Values estimated by a neural network for materials that may not exist (not first-principles results):

## Ag(001)/rutile-type RuO2(110) interface
ML-r²SCAN+rVV10 results
remark: this method failed a lab check
interfacial work of separation: 1.51 J/m²

## amorphous Ba49Mo47B4 oxynitride with 48% N
ML-r²SCAN with HSE06's shift results
remark: a learned potential made the glass; this method failed a lab check
predicted E_Tauc: 3.38 eV